Surrogate-model predictions for known or invented materials.

ML-GGA-PBEsol run on Lu2PrSiC (space group Cmcm, #63) finished: modulus of rigidity = 53 GPa
ML-DD-RSH-CAM run on cubic K₃OI (space group Pm-3m), Tm-for-K substitution (remark: further charges may be stable; 4f levels left out) finished: donor level (+/0) above Ev = 3.06 eV
ML-r²SCAN run on Sr4FeSnGe (space group Pcca, #54) finished: estimated band gap Eg = 0.00 eV
ML-r²SCAN+rVV10 run on amorphous Ge52Si18Se21Ta9 (remark: a learned potential made the glass) finished: E = 70 GPa
ML-r²SCAN run on Nd3GaO6 (space group Cmc21), (110) surface (remark: 4f levels left out) finished: IP = 5.17 eV
ML-r²SCAN+rVV10 run on Sn (100)/BaO-terminated BaTiO3 (001) (cubic perovskite structure) stack (remark: this method failed a lab check) finished: ideal work of separation (W_sep) = 0.49 J m⁻²
ML-r²SCAN run on (100)-oriented Pd3Au surface (space group Cmmm, #65) finished: surface energy γ = 1.61 J m⁻²
ML-r²SCAN+rVV10 run on lanthanum orthoniobate (space group I41/amd, #141) finished: me* = 0.99 mₑ